At the ML-r2SCAN level, CdZnAs4 (space group Cc) shows a high-frequency edge of the phonon DOS of 271 1/cm. At the ML-r2SCAN level, Sm₂TiAg₂GeO₈ (space group P-42₁m) shows a high-frequency edge of the phonon DOS of 862 1/cm. At the ML-r2SCAN level, Y2MgFeGe2 (space group C2/m) shows a high-frequency edge of the phonon DOS of 282 1/cm. According to ML-r2SCAN, BaTiS₃ (space group R3m) has a high-frequency edge of the phonon DOS of 414 1/cm. According to ML-r2SCAN, RaCu2V2O8 (space group I-42d) has a high-frequency edge of the phonon DOS of 918 1/cm. At the ML-r2SCAN level, HfMgSbPt2F (space group P-4m2) shows a high-frequency edge of the phonon DOS of 346 1/cm. According to ML-r2SCAN, LaNiN (space group Cmmm) has a high-frequency edge of the phonon DOS of 644 1/cm. At the ML-r2SCAN+rVV10 level, RbAcS2 (space group Fd-3m) shows a high-frequency edge of the phonon DOS of 263 1/cm. At the ML-r2SCAN level, Ca₈CoNi₇O₁₆ (space group Pnma) shows a high-frequency edge of the phonon DOS of 622 1/cm. According to ML-r2SCAN, MnNiCoSi (space group F-43m) has a high-frequency edge of the phonon DOS of 352 1/cm. At the ML-r2SCAN level, Sr₂ScHoO₅ (space group Ima2) shows a high-frequency edge of the phonon DOS of 735 1/cm. At the ML-r2SCAN level, SrZn2(AsO4)2 (space group R-3) shows a high-frequency edge of the phonon DOS of 911 1/cm. At the ML-r2SCAN level, Si₈Sn₇Sb₆O₃₉ (space group I-42d) shows a high-frequency edge of the phonon DOS of 1082 1/cm. According to ML-r2SCAN, ordered Ba₀.₅Ca₀.₅CS₃ (space group P-4) has a high-frequency edge of the phonon DOS of 1140 1/cm. At the ML-r2SCAN+rVV10 level, NiSnF6 (space group C2/m) shows a high-frequency edge of the phonon DOS of 661 1/cm. At the ML-r2SCAN level, Pd3In (space group I4/mmm) shows a high-frequency edge of the phonon DOS of 203 1/cm. According to ML-r2SCAN, YHo4Ga3S4O8 (space group P21/m) has a high-frequency edge of the phonon DOS of 738 1/cm. At the ML-r2SCAN+U level, Ag3SbF6 (space group P-31c) shows a high-frequency edge of the phonon DOS of 498 1/cm. At the ML-r2SCAN+rVV10 level, Li₂BaBi₄O₁₂ (space group R-3) shows a high-frequency edge of the phonon DOS of 650 1/cm. At the ML-r2SCAN+rVV10 level, InAsPb6Se8Br2 (space group P63mc) shows a high-frequency edge of the phonon DOS of 254 1/cm. At the ML-r2SCAN level, LaPt₂B₂C (space group I4/mmm) shows a high-frequency edge of the phonon DOS of 1269 1/cm. At the ML-r2SCAN+U level, AcCr2O4 (space group P21/m) shows a high-frequency edge of the phonon DOS of 655 1/cm. According to ML-r2SCAN, Ti2Tl2N (space group P63/mmc) has a high-frequency edge of the phonon DOS of 606 1/cm. At the ML-r2SCAN+rVV10 level, ZnAl₂Te₄ (space group I-4) shows a high-frequency edge of the phonon DOS of 344 1/cm. At the ML-r2SCAN level, Ba10(AsO4)6Se (space group P-3) shows a high-frequency edge of the phonon DOS of 877 1/cm. According to ML-r2SCAN, BaRh₃ (space group P6₃/mmc) has a high-frequency edge of the phonon DOS of 229 1/cm. At the ML-r2SCAN+rVV10 level, ordered GeSb₀.₂₅As₁.₇₅ (space group Pmc2₁) shows a high-frequency edge of the phonon DOS of 296 1/cm. According to ML-r2SCAN, Zr₈ZnCrS₂O₃ (space group P3) has a high-frequency edge of the phonon DOS of 477 1/cm. According to ML-r2SCAN, TaGaSn₁₀O₁₈ (space group P4₂nm) has a high-frequency edge of the phonon DOS of 759 1/cm. At the ML-r2SCAN level, CoGaAs2 (space group I-42d) shows a high-frequency edge of the phonon DOS of 289 1/cm. At the ML-r2SCAN+rVV10 level, Ag₂HgSI₂ (space group Cmc2₁) shows a high-frequency edge of the phonon DOS of 354 1/cm. According to ML-r2SCAN+rVV10, Sr₂O₃ (space group R-3) has a high-frequency edge of the phonon DOS of 761 1/cm.